# Values estimated by a neural network for materials that may not exist (not simulated directly)

Calculations on non-crystalline Si₀.₅₄Al₀.₂₄La₀.₂₂OxNy (N/(N+O) = 0.08) with an ML model of a learned potential yield a volumetric mass density of 3.47 g/cm3.
Calculations on non-crystalline Si₀.₄₅Ta₀.₃₈Al₀.₁₇OxNy (N/(N+O) = 0.36) with an ML model of a learned potential yield a volumetric mass density of 4.93 g/cm3.
Calculations on non-crystalline S₄₈Se₄₀Si₁₂ with an ML model of a learned potential yield a volumetric mass density of 2.71 g/cm3.
Calculations on non-crystalline Si₀.₆Al₀.₂₄Sr₀.₁₆O₁.₇₂ with an ML model of a learned potential yield a volumetric mass density of 2.72 g/cm3.
With an ML model of a learned potential, we obtain for non-crystalline As₁₁Ga₂₁Sb₂₂Se₄₆ a volumetric mass density of 5.08 g/cm3.
With an ML model of a learned potential, we obtain for non-crystalline Mg₀.₄₉Si₀.₃₁Ti₀.₂O₁.₅₁ a volumetric mass density of 3.03 g/cm3.
With an ML model of a learned potential, we obtain for amorphous P39Si48Se13 a volumetric mass density of 3.26 g/cm3.
With an ML model of a learned potential, we obtain for non-crystalline As₅₂Si₁₄Te₃₄ a volumetric mass density of 4.69 g/cm3.
Calculations on amorphous Si87Sr13 oxide with an ML model of a learned potential yield a volumetric mass density of 2.50 g/cm3.
With an ML model of a learned potential, we obtain for non-crystalline Si₀.₅₄Al₀.₃₂Y₀.₁₄O₁.₇₇ a volumetric mass density of 2.79 g/cm3.
With an ML model of a learned potential, we obtain for non-crystalline As₃₆Si₄₃Te₂₁ a volumetric mass density of 4.13 g/cm3.
Calculations on non-crystalline Ge₁₄Se₅₀Te₃₆ with an ML model of a learned potential yield a volumetric mass density of 4.71 g/cm3.
Calculations on non-crystalline Si₀.₅₄Ti₀.₃₆Al₀.₁O₁.₉₅ with an ML model of a learned potential yield a volumetric mass density of 2.72 g/cm3.
With an ML model of a learned potential, we obtain for non-crystalline Si₀.₆₃Al₀.₃₇O₁.₈₁₅ a volumetric mass density of 2.36 g/cm3.
Calculations on amorphous Si61Al26Y13 oxynitride with 6% N with an ML model of a learned potential yield a volumetric mass density of 2.80 g/cm3.
Calculations on non-crystalline Si₀.₇₅Al₀.₂Y₀.₀₅OxNy (N/(N+O) = 0.18) with an ML model of a learned potential yield a volumetric mass density of 2.63 g/cm3.
With an ML model of a learned potential, we obtain for non-crystalline Ga₂Se₈₃Si₆Te₉ a volumetric mass density of 4.13 g/cm3.
With an ML model of a learned potential, we obtain for non-crystalline GeOxNy (N/(N+O) = 0.36) a volumetric mass density of 3.85 g/cm3.
With an ML model of a learned potential, we obtain for non-crystalline As₂₇Ge₁₄Se₄₉Si₁₀ a volumetric mass density of 3.99 g/cm3.
Calculations on non-crystalline Ga₁₈Sb₂₅Se₄₉Si₈ with an ML model of a learned potential yield a volumetric mass density of 4.82 g/cm3.
With an ML model of a learned potential, we obtain for non-crystalline Si₀.₇₆Sr₀.₁₅Ti₀.₀₉OxNy (N/(N+O) = 0.18) a volumetric mass density of 2.84 g/cm3.
Calculations on non-crystalline As₃₂Ga₁₀Ge₁₁S₄₇ with an ML model of a learned potential yield a volumetric mass density of 3.47 g/cm3.
Calculations on non-crystalline Ga₂₂Te₇₈ with an ML model of a learned potential yield a volumetric mass density of 5.44 g/cm3.
Calculations on non-crystalline Ge₃₄Sb₅Se₃₉Si₁₃Te₉ with an ML model of a learned potential yield a volumetric mass density of 4.38 g/cm3.